- amorphous Ge37Sb22S41: ML-r²SCAN+rVV10 (remark: a learned potential made the glass) formation energy per atom (E_form) -0.09 eV atom⁻¹
- amorphous Fe58Nb19Y15Si8: ML-r2SCAN (remark: a learned potential made the glass) formation energy per atom (E_form) 0.06 eV atom⁻¹
- amorphous Si80Na14Ti6 oxide: ML-r²SCAN+rVV10 (remark: a learned potential made the glass) formation energy per atom (E_form) -2.93 eV atom⁻¹
- amorphous Ti74Ge26 oxide: ML-r²SCAN+rVV10 (remark: a learned potential made the glass) formation energy per atom (E_form) -2.87 eV atom⁻¹